Estimates for ideal, clean interfaces

Task: estimate the ML-r²SCAN+rVV10 result for P63/mmc NbSe2(0001) on Pm-3m YPt3(100).
Answer: W_sep 1.88 J m-2

Q: What does ML-r²SCAN+rVV10 give for I4/mcm Ta2Ni(101) on Fm-3m TaC(100)?
A: The W_sep is 4.08 J m-2.

Q: What does ML-r²SCAN+rVV10 give for the hexagonal Ta4AlC3(0001)/C15 MgCu2(100) interface?
A: The W_sep is 3.53 J m-2.

Task: estimate the ML-r²SCAN+rVV10 result for the cubic TiN(100)/trirutile MgTa2O6(100) interface (remark: this method failed a lab check: work of separation).
Answer: W_sep 0.96 J m-2